Properties predicted by machine learning (not simulated directly)

Task: estimate the ML-DFT-r2SCAN result for CsKMg8P6 (R-3) (temperature: 300).
Answer: isotopically pure average lattice thermal conductivity at 300 K (r2SCAN, BTE) 2.5 W/(m·K)

Q: What does ML-DFT-r2SCAN give for TlAgGa2Si2O8 (R3) (temperature: 300)?
A: The isotopically pure average lattice thermal conductivity at 300 K (r2SCAN, BTE) is 0.9 W/(m·K).

Task: estimate the ML-DFT-r2SCAN result for Cs3PO4 (tricesium phosphate) (Pnma) (at 300 K).
Answer: lattice thermal conductivity without isotope scattering 0.5 W/(m·K)

Task: estimate the ML-DFT-r2SCAN result for PbMoO4 (lead(II) molybdate) (P2/c) (at 300 K).
Answer: lattice thermal conductivity without isotope scattering 1.5 W/(m·K)

Task: estimate the ML-r²SCAN+rVV10 result for MoS2F2 (Cmcm) (at 300 K).
Answer: lattice thermal conductivity without isotope scattering 12 W/(m·K)

Task: estimate the ML-r²SCAN+U result for Ti5Fe2Cu3AgO15 (P21) (at 300 K).
Answer: lattice thermal conductivity without isotope scattering 2.5 W/(m·K)

Q: What does ML-r²SCAN+U give for usovite-type Ba2CaCuFe2F14 (at 300 K)?
A: The lattice thermal conductivity without isotope scattering is 1.1 W/(m·K).

Q: What does ML-r²SCAN+U give for NbCoO4 (P2/c) (at 300 K)?
A: The lattice thermal conductivity without isotope scattering is 16 W/(m·K).

Task: estimate the ML-DFT-r2SCAN result for Ag2InBSe4 (I-4).
Answer: isotopically pure average lattice thermal conductivity at 300 K (r2SCAN, BTE) 0.5 W/(m·K)

Q: What does ML-DFT-r2SCAN give for Rb2NiAg4Pt3S7 (P-1) (temperature: 300)?
A: The isotopically pure average lattice thermal conductivity at 300 K (r2SCAN, BTE) is 0.8 W/(m·K).

Task: estimate the ML-DFT-r2SCAN result for BaPtTeO6 (P42nm) (at 300 K).
Answer: lattice thermal conductivity without isotope scattering 6 W/(m·K)

Task: estimate the ML-DFT-r2SCAN result for PbNd3Sn3NbO14 (P3121) (temperature: 300).
Answer: isotopically pure average lattice thermal conductivity at 300 K (r2SCAN, BTE) 1.4 W/(m·K)

Task: estimate the ML-r²SCAN+U result for TiNiSb2PCO10 (P-1) (at 300 K).
Answer: lattice thermal conductivity without isotope scattering 2.1 W/(m·K)

Q: What does ML-DFT-r2SCAN give for Mn4Mo5O17 (P-1)?
A: The isotopically pure average lattice thermal conductivity at 300 K (r2SCAN, BTE) is 4 W/(m·K).

Task: estimate the ML-r²SCAN+rVV10 result for Zn2Si2Sb3P (C2).
Answer: isotopically pure average lattice thermal conductivity at 300 K (r2SCAN, BTE) 17 W/(m·K)

Q: What does ML-DFT-r2SCAN give for Be2PbSiN4 (Pmc21)?
A: The isotopically pure average lattice thermal conductivity at 300 K (r2SCAN, BTE) is 19 W/(m·K).